Estimates from a network trained on simulations for known or invented materials (not first-principles results).

formula & method & remark & Young's modulus [GPa] \\
\hline
non-crystalline Si-Ta (18 at.% Ta, balance Si) & ML-DFT (r2SCAN) & a learned potential made the glass; the modulus is about 15% above a fully relaxed glass's & 120 \\
non-crystalline Sb-Ga-Te-Ge (22 at.% Ga, 17 at.% Te and 13 at.% Ge, balance Sb) & ML-r2SCAN+rVV10 & a learned potential made the glass & 40.9 \\
non-crystalline SnAlZrON (14.5 at.% Sn, 12.2 at.% Al, 11.4 at.% Zr, 45.1 at.% O and 16.7 at.% N) & ML-r2SCAN+rVV10 & a learned potential made the glass & 135 \\
amorphous Ta65Nb20Y15 oxide & ML-r2SCAN+rVV10 & a learned potential made the glass & 88 \\